These calculated values have been blurred a little, so none is exact.

Approximate r2SCAN predicts the shift of the band offsets (Al0.25Ga0.75As less GaAs) for substitutional In on the Al or Ga site at the Al0.25Ga0.75As/GaAs(001) heterointerface (1.56×10¹⁴ cm⁻²) to be about 0.0 eV.
For a SmRh (100) [Pm-3m]/TiP2S6 (110) [Fdd2] Schottky contact (remark: this method failed a lab check: a barrier's change between two metals on one substrate; 4f levels left out), we find the approximate r²SCAN+rVV10 with HSE06 band edges hole barrier to be about 2.16 eV.
Question: For cobalt in copper at 550 K, what is the segregation energy at the deepest site in approximate r2SCAN? Answer: about -0.42 eV.
In this work, the hole barrier for TaGe2 on Cd2SeTe(110) (remark: this method failed a lab check: a barrier's change between two contacts on one III–V crystal; this method failed a lab check: a barrier's change between two nitrides or other such compounds on Si or Ge) at the approximate r²SCAN with HSE06 band edges level is 1.2 eV.
If approximate HSE06 is used for N substituting for O adjacent to F substituting for O (NO–FO) in cubic Y2O3, the resulting metastable transition level below conduction band (0/-1) is about 0.36 eV.
Turning to Ge substituting for Y adjacent to Ca substituting for Y (GeY–CaY) in cubic Y2O3 (remark: some electrons of Ca_Y–Ge_Y(-3) may be the host's own), the approximate r2SCAN transition level above valence band (-2/-3) amounts to 4.47 eV.
The approximate r²SCAN+rVV10 with HSE06 band edges value of the electron barrier from the lower sheet into the upper for monolayer SnS2 stacked on monolayer In2Se3-oct is 0.92 eV.
The approximate dielectric-dependent hybrid with spin–orbit coupling functional places the hole barrier from the first layer into the second for the LaGa0.5Y0.5O3–LaAl0.25Sc0.75O3 heterointerface grown on LaGa0.5Y0.5O3(001) at -0.28 eV.
Going by approximate r²SCAN+rVV10, the work of separation for LaAlO3 (110) [Pm-3m] with a LaCd (110) [Pm-3m] overlayer (remark: this method failed a lab check: work of separation) should be 1.72 J/m².
As for the Σ11(113) Co GB with co-segregated N (interstitial position 1) and Si (small-volume substitutional site) in a 2-fold cell, the segregation energy per defect with approximate r2SCAN comes out at about -0.38 eV.
